# A fitted model's guesses for known or invented materials (not simulated directly)

Within ML-r2SCAN, the (001) surface plane of Ca1 Cd2 O3 in P2₁2₁2 is found to have an E_surf of 0.9 J/m^2.

a-S₁₉Y₅Sb₅Sn₇₁ was studied in ML-r2SCAN+rVV10 (remark: a learned potential made the glass), where its energy of formation ΔE_f equals -0.1 eV atom⁻¹.

Within ML-r2SCAN, the (011) surface of MgGa2O4 in Imma is found to have an ionization potential of 5.7 eV.

amorphous Ag85Zr15 oxynitride with 62% N was studied in ML-r2SCAN with HSE06's shift (remark: a learned potential made the glass; this method failed a lab check), where its predicted Tauc band gap equals 1.8 eV.

K2PbZnO4 in P2/c was studied in ML-r2SCAN, where its optical dielectric constant calculated with r2SCAN equals 4.1.

Within ML-r2SCAN, Zr2Cu on diamond(110) is found to have an interface energy per unit area of 2.7 J/m^2.

Within ML-r2SCAN+U and HSE06, Ge4 Mn3 O15 Sn2 in Cmcm is found to have an electronic dielectric constant of 3.5.

Within an ML model of the study of a defect (r2SCAN, against HSE06's band edges, with one trapped carrier's self-interaction removed), the point defect Si_{Ge} in Ca1 Ge1 N2 in P2₁2₁2₁ (remark: further charges may be stable) is found to have a ΔH_f of the defect at E_F = E_VBM + E_g/2 in its most favorable growth limit of 0.2 eV.

Within ML-r2SCAN+U and HSE06, BaAs2O6 in C2 is found to have an electronic dielectric constant of 2.9.

Pnma NiGe(011) on P-31m CaSb2O6(10-11) was studied in ML-r2SCAN+rVV10 with HSE06 band edges (remark: this method failed a lab check), where its barrier height Φ_Bn equals 0.8 eV.

Within an ML model of a dielectric-dependent hybrid+SOC, a Ba₀.₅Ca₀.₅Zr₀.₇₅Ge₀.₂₅O₃/AgNbO₃ heterostructure (substrate: Sr₀.₅Pb₀.₅ZrO₃(001)) (remark: this method failed a lab check) is found to have an E_v(Ba₀.₅Ca₀.₅Zr₀.₇₅Ge₀.₂₅O₃) - E_v(AgNbO₃) of -1.1 eV.

a-Fe₈₄N₁₀Sn₆ was studied in ML-r2SCAN (remark: a learned potential made the glass), where its energy of formation ΔE_f equals 0.1 eV atom⁻¹.

Within ML-r2SCAN+rVV10 with HSE06 band edges, a MoN (101̄0)/cubic HfO₂ (111) Schottky contact (remark: this method failed a lab check) is found to have a barrier height Φ_Bn of 1.7 eV.

the H-terminated diamond (111)–VPd₂ interface was studied in ML-r2SCAN with HSE06 band edges (remark: this method failed a lab check), where its barrier height Φ_Bn equals 4.6 eV.

Within ML-r2SCAN, the (110) surface of Ni2ZrO4 in Fd-3m is found to have an ionization potential of 5.2 eV.

Within ML-r2SCAN, Fe3Si9N36C in R3m (at 300 K) is found to have an isotope-pure lattice thermal conductivity (LTC) of 7 W m⁻¹ K⁻¹.